ML estimates for possibly hypothetical materials

Q: What does ML-r2SCAN give for PdBiBa2O6 (Pm, no. 6)?
A: The Pugh's ratio B/G is 2.31.

Task: estimate the ML-r2SCAN result for C14H13IN2PdS (P-1).
Answer: Pugh's ratio B/G 2.36

Q: What does ML-r2SCAN+U give for Li4Y9Ga2Se8O16 (C2/m)?
A: The Pugh's ratio B/G is 2.04.

Task: estimate the ML-r2SCAN result for Sr2Pd6ZnB (R-3m).
Answer: Pugh's ratio B/G 2.84

Task: estimate the ML-r2SCAN result for Zn9Th2Ti (Imma, no. 74).
Answer: Pugh's ratio B/G 1.98

Q: What does ML-r2SCAN+rVV10 give for C14H20FeN18S2 (P-1, no. 2)?
A: The Pugh's ratio B/G is 2.28.

Task: estimate the ML-r2SCAN+rVV10 result for C6H16Cl4Cu2Rh2 (P2_1/c, no. 14).
Answer: Pugh's ratio B/G 2.20

Task: estimate the ML-r2SCAN result for Rh6LaB4 (P6/mmm, no. 191).
Answer: Pugh's ratio B/G 2.10

Q: What does ML-r2SCAN give for NaAuSe (P4/nmm)?
A: The Pugh's ratio B/G is 2.62.

Q: What does ML-r2SCAN give for ordered Mg2.625Zn0.375In (R-3m, no. 166)?
A: The Pugh's ratio B/G is 2.01.

Q: What does ML-r2SCAN give for Pd2RuLa4 (C2/m, no. 12)?
A: The Pugh's ratio B/G is 3.22.

Q: What does ML-r2SCAN give for ZrNi2Si (P6_3/mmc, no. 194)?
A: The Pugh's ratio B/G is 1.97.

Q: What does ML-r2SCAN give for AgCuBa2 (Pmc2_1, no. 26)?
A: The Pugh's ratio B/G is 2.10.

Task: estimate the ML-r2SCAN result for LuTlSe2 (R-3m, no. 166).
Answer: Pugh's ratio B/G 1.66

Task: estimate the ML-r2SCAN+rVV10 result for BiGaGdBa (F-43m, no. 216).
Answer: Pugh's ratio B/G 2.34

Task: estimate the ML-r2SCAN result for Sc6IrCo5 (Cmmm).
Answer: Pugh's ratio B/G 1.60

Q: What does ML-r2SCAN give for Ag2Zr10Ca (Fmmm, no. 69)?
A: The Pugh's ratio B/G is 2.34.

Task: estimate the ML-r2SCAN result for KCa(CO3)F (I-4).
Answer: Pugh's ratio B/G 2.52

Task: estimate the ML-r2SCAN result for Ru3Ga4VCa3 (Cm, no. 8).
Answer: Pugh's ratio B/G 2.00

Task: estimate the ML-r2SCAN result for Al5ZnRh4 (P4/mmm, no. 123).
Answer: Pugh's ratio B/G 1.94

Q: What does ML-r2SCAN give for Ca3AgO (Pm-3m)?
A: The Pugh's ratio B/G is 1.81.

Q: What does ML-r2SCAN give for NbAgGaSn (R-3)?
A: The Pugh's ratio B/G is 2.50.

Q: What does ML-r2SCAN give for Ga2Mg3Y3 (P-62m, no. 189)?
A: The Pugh's ratio B/G is 1.76.

Task: estimate the ML-r2SCAN+U result for Mn4Mg3O12 (Im-3, no. 204).
Answer: Pugh's ratio B/G 2.09

Task: estimate the ML-r2SCAN result for ordered Ta0.8Nb0.2Sc (P4/mmm, no. 123).
Answer: Pugh's ratio B/G 2.36

Q: What does ML-r2SCAN give for AlMoCN (P6_3mc, no. 186)?
A: The Pugh's ratio B/G is 1.41.

Q: What does ML-r2SCAN+U give for Al3CaO5 (Cmcm, no. 63)?
A: The Pugh's ratio B/G is 1.90.

Task: estimate the ML-r2SCAN result for Cr2Li5N5 (P-1, no. 2).
Answer: Pugh's ratio B/G 1.54

Q: What does ML-r2SCAN give for Bi3GeZn2O8 (P-1, no. 2)?
A: The Pugh's ratio B/G is 2.05.

Task: estimate the ML-r2SCAN result for Ga2La3Ge2 (C2/m, no. 12).
Answer: Pugh's ratio B/G 1.65

Task: estimate the ML-r2SCAN result for Ga5LiSr2B3N2 (R-3m, no. 166).
Answer: Pugh's ratio B/G 1.39

Task: estimate the ML-r2SCAN result for Nb4Mn2Be5Si (Amm2).
Answer: Pugh's ratio B/G 1.28